rhombohedral InSn₂Bi (R3m) / ML-r²SCAN+rVV10 / lowest-energy plasmon: 12.6 eV
Sr4Ru3C5 (C2/m) / ML-DFT (r2SCAN) / lowest-energy plasmon: 10.6 eV
EuPt (P63/mmc) / ML-DFT (r2SCAN) / lowest-energy plasmon: 10.7 eV
tetragonal Zr₃Ba₂ (P4/mbm) / ML-DFT (r2SCAN) / lowest-energy plasmon: 9.2 eV
orthorhombic Er₂Rh₃Ge₅ (Ibam) / ML-DFT (r2SCAN) / lowest-energy plasmon: 17.7 eV
TaNb5Ir2 (P-4m2) / ML-DFT (r2SCAN) / lowest-energy plasmon: 16.1 eV
tetragonal Mn₄Ga₈Ni₆B₆Pt₂₁ (I4̄) / ML-DFT (r2SCAN) / lowest-energy plasmon: 18.8 eV
tetragonal YIrRh₂C (P4/mmm) / ML-DFT (r2SCAN) / lowest-energy plasmon: 13.3 eV
tetragonal YTe₅In₄ (P4/mmm) / ML-DFT (r2SCAN) / lowest-energy plasmon: 14.4 eV
trigonal SrIrSn (P3̄m1) / ML-DFT (r2SCAN) / lowest-energy plasmon: 11.9 eV
Y8SiRh3S3 (R-3m) / ML-r²SCAN+rVV10 / lowest-energy plasmon: 14.0 eV
tetragonal La₂CuC₂ (P4₂/mnm) / ML-DFT (r2SCAN) / lowest-energy plasmon: 11.8 eV
monoclinic Mg₃PtAu (C2/m) / ML-DFT (r2SCAN) / lowest-energy plasmon: 10.9 eV
triclinic Y₃Ni₂Rh₄ (P1̄) / ML-DFT (r2SCAN) / lowest-energy plasmon: 10.1 eV
monoclinic Zr₃Ga₉Ge₁₆Pd₄Pt₁₂ (Pm) / ML-DFT (r2SCAN) / lowest-energy plasmon: 17.3 eV
cubic Ca₁₂Ni₆Al (Im3̄) / ML-DFT (r2SCAN) / lowest-energy plasmon: 9.6 eV
orthorhombic Nd₂Rh₃P₉ (Cmcm) / ML-DFT (r2SCAN) / lowest-energy plasmon: 18.7 eV
NiRhGa (P-3m1) / ML-DFT (r2SCAN) / lowest-energy plasmon: 17.7 eV
Nb3Ni2Ge (Fd-3m) / ML-DFT (r2SCAN) / lowest-energy plasmon: 19.6 eV
tetragonal Sc₂Ir₄GeSi₃ (P4̄m2) / ML-DFT (r2SCAN) / lowest-energy plasmon: 21.2 eV
orthorhombic ordered Si₀.₆₂₅Ge₄.₃₇₅Pd (Pmmm) / ML-DFT (r2SCAN) / lowest-energy plasmon: 17.5 eV
orthorhombic La₆Ni₂Rh (Immm) / ML-DFT (r2SCAN) / lowest-energy plasmon: 10.6 eV
Zr6AuN (P-1) / ML-DFT (r2SCAN) / lowest-energy plasmon: 15.4 eV
Al3Ti (I4/mmm) / ML-DFT (r2SCAN) / lowest-energy plasmon: 16.3 eV